Machine-learning estimates, not calculations

At the ML-DFT-HSE06 level, an indium atom occupying a lanthanum lattice site adjacent to a selenium atom occupying an oxygen lattice site (In$_{La}$–Se$_{O}$) in hexagonal La$_{2}$O$_{3}$ (P-3m1) (remark: shallow levels aren't counted) shows a transition level above valence band (0/-2) of 4.73 eV. At the ML-DFT-HSE06 level, a lithium interstitial adjacent to a native oxygen interstitial (Li$_{i}$–O$_{i}$) in baddeleyite-type HfO$_{2}$ (remark: shallow levels aren't counted) shows a transition level above valence band (+2/+1) of 0.6 eV. At the ML-predicted DFT-HSE06 level, a calcium atom occupying an indium lattice site adjacent to a nitrogen interstitial (Ca$_{In}$–N$_{i}$) in cubic In$_{2}$O$_{3}$ (remark: shallow levels aren't counted) shows a transition level above valence band (+2/+1) of 0.84 eV. At the ML-estimated DFT-HSE06 level, a phosphorus atom occupying an oxygen lattice site adjacent to a scandium atom occupying a germanium lattice site (P$_{O}$–Sc$_{Ge}$) in rutile GeO$_{2}$ (remark: shallow levels aren't counted) shows a transition level above valence band (-1/-2) of 2.8 eV.